Machine-learning estimates, not calculations

Interstitial manganese diffusion in polar orthorhombic hafnium oxide (1+ charge state) was studied in estimated r2SCAN, where its migration barrier equals 2.35 eV. Mg migration by the interstitial mechanism in SiC (space group P63mc) (4H, charge 0) was studied in ML-estimated HSE06, where its migration barrier equals 2.04 eV. Within ML-HSE06, a complex of a rhenium-for-aluminum substitution and a hafnium-for-aluminum substitution in α-alumina is found to have a binding energy ((Hf(Al)–Re(Al))^{3+} formed from Hf(Al)^{+} + Re(Al)^{2+}, energy released on pairing) of -0.69 eV. A complex of a silicon-for-gallium substitution and a chlorine-for-nitrogen substitution in gallium nitride (GaN) was studied in surrogate HSE06, where its binding energy (n-type limit, EF = Ec, energy released on pairing) equals 0.13 eV.